# Values estimated by a neural network

ML-r²SCAN predicts that Sm2ZnNiO6 (space group P2_1/c, monoclinic) has a static permittivity of 20.
ML-r2SCAN+U+rVV10 and HSE06 gives NbH4VO(PO4)·H2O (space group P21) a static permittivity of 7.
ML-r2SCAN+U and HSE06 gives Pb2MnTeO6 (space group C2/m, monoclinic) a static permittivity of 44.
ML-r²SCAN predicts that AlSnP3 (space group Pnma, orthorhombic) has a static permittivity of 22.